BaTi2Se5 (P2_1/m) by ML-r²SCAN+rVV10 → ε2^inter(0.75 eV) 7.1
HfBiGa2 (P4/mmm) by ML-DFT (r2SCAN) → ε2^inter(0.75 eV) 58
V4Pd4Cr5 (I4/m) by ML-DFT (r2SCAN) → ε2^inter(0.75 eV) 49.7
Fe6Ge5 (C2/m) by ML-DFT (r2SCAN) → ε2^inter(0.75 eV) 46.5
ScF2 (P63mc) by ML-r²SCAN+rVV10 → ε2^inter(0.75 eV) 0.510
ScNi5Sn (P4/mmm) by ML-DFT (r2SCAN) → ε2^inter(0.75 eV) 35.9
TaTiAl3CoAg2 (P6_3mc) by ML-DFT (r2SCAN) → ε2^inter(0.75 eV) 36.8
Ca2Ag2Sn (P-3m1) by ML-DFT (r2SCAN) → ε2^inter(0.75 eV) 26.8
Sr12Zn6Al (Im-3) by ML-DFT (r2SCAN) → ε2^inter(0.75 eV) 44.0
ScNi2Co (P4/mmm) by ML-DFT (r2SCAN) → ε2^inter(0.75 eV) 27.0
Ti4P3 (Pnma) by ML-DFT (r2SCAN) → ε2^inter(0.75 eV) 52
ScNiB (Pnma) by ML-DFT (r2SCAN) → ε2^inter(0.75 eV) 40.9
CuPd5Zn4 (P4/mmm) by ML-DFT (r2SCAN) → ε2^inter(0.75 eV) 24.6
Ba4Th4Zn6Ag3Rh (P4/mmm) by ML-r²SCAN+rVV10 → ε2^inter(0.75 eV) 46.1
Pd2Ga2Sb (I4/mmm) by ML-DFT (r2SCAN) → ε2^inter(0.75 eV) 44.7
Hf7TiAl14Sb2O12 (P1) by ML-DFT (r2SCAN) → ε2^inter(0.75 eV) 15.6
InTiS2 (C2/m) by ML-DFT (r2SCAN) → ε2^inter(0.75 eV) 24.6
Zn4SiSn (Amm2) by ML-DFT (r2SCAN) → ε2^inter(0.75 eV) 47.0
La6Y4Mg2Al3Ga5 (P4mm) by ML-DFT (r2SCAN) → ε2^inter(0.75 eV) 43.8
Zr9Mo4Cd (P63/mmc) by ML-DFT (r2SCAN) → ε2^inter(0.75 eV) 71
SnIn2Ga (P2_1) by ML-DFT (r2SCAN) → ε2^inter(0.75 eV) 103
Y3CuZn2 (P4/mmm) by ML-DFT (r2SCAN) → ε2^inter(0.75 eV) 27.0
Ba2Mg3Sn4 (C2/m) by ML-DFT (r2SCAN) → ε2^inter(0.75 eV) 15.1
Sn6TeSe3S2 (C2/m) by ML-DFT (r2SCAN) → ε2^inter(0.75 eV) 13.0